# Approximate values from a learned model for materials that may not exist (not calculations)

SrRhAl4Si2 [P4/mmm] was studied in ML-DFT-r2SCAN, where its ⟨ε_2^inter⟩ (800–2500 nm) equals 25.1.
Within ML-r2SCAN+rVV10, the (11-20) surface of CdGaSbS [R3m] is found to have an estimated E_gap at the surface of 0.54 eV.